These calculated values have been blurred a little, so none is exact

formula	space group	system	method	remark	kinetic barrier to long-range diffusion (in all three dimensions) [eV]
SnO2	P42/mnm	-4 state of Ge_Sn–V_Sn pair, rutile	approximate r2SCAN	r2SCAN's barrier changed by -0.31 eV from the smaller supercell to the larger, so it may not be converged in the cell's size	2.82